Estimates, from a fitted model

# ML-estimated lattice part of the thermal conductivity [W/m·K]; ML-estimated volume per atom V₀ [Å³ per atom]
CuIn$_{0.3}$Al$_{0.7}$Te$_{2}$ is 3.98 27.8
Co$_{2}$Cu$_{4}$Na is 5.4 13.89
AsBi$_{3}$GeSe$_{7}$ is 0.56 26.2
BaBe$_{2}$P$_{2}$ is 5.9 18.29
Nd$_{0.85}$Fe$_{1.2}$Os$_{2.8}$Sb$_{12}$ is 1.37 23.2
Bi$_{3}$GeSbSe$_{7}$ is 0.61 27.0
HfNd$_{3}$Sb$_{5}$ is 1.90 26.9
Ta$_{0.8428}$Nb$_{0.0172}$TeSe is 3.32 24.5
Ag$_{2}$As$_{3}$Ba$_{2}$K$_{3}$ is 0.88 31.6
RuGe$_{0.27}$Sb$_{2}$Te$_{0.73}$ is 1.61 23.4
ordered Ga$_{0.75}$Al$_{0.25}$P is 41.6 20.3
Bi$_{2}$Te$_{1.98}$B$_{0.02}$Se is 0.95 32.2
Ba$_{0.92}$Fe$_{4}$Sb$_{3.01}$O$_{9.03}$ is 2.02 15.04
Ni$_{4}$SmZn (#216) is 5.9 14.10
OSbTe$_{3}$ is 0.96 27.3
BCa$_{3}$Sb$_{3}$ is 1.75 28.0